Estimates, from a fitted model

# ML-estimated fundamental band gap [eV]
Li2PdI4 = 1.53
CuI2O8Ti = 2.34
H10O8SiZn = 6.04
Cu2.97Cd0.03Pd0.02N = 1.31
Dy3Al0.5Si0.7Ge0.3S7 = 2.56
La8O5Te7 = 2.08
B66Er = 0.92
IPr3Se8Si2 = 2.16